Machine-learning estimates, not calculations

| compound | symmetry | system | method | result |
|---|---|---|---|---|
| monoclinic HfO2 | P21/c | Fe on Hf's site next to interstitial O | ML-predicted HSE | association energy (energy cost of separating the pair) for Fe_Hf⁰ + O_i⁰ ⇌ (Fe_Hf–O_i)⁰ 0.71 eV |
| 4H-carborundum | No. 186 | Cr_i–O_C pair | surrogate HSE | association energy (energy cost of separating the pair) for O_C⁺ + Cr_i⁺ ⇌ (O_C–Cr_i)²⁺ 0.82 eV |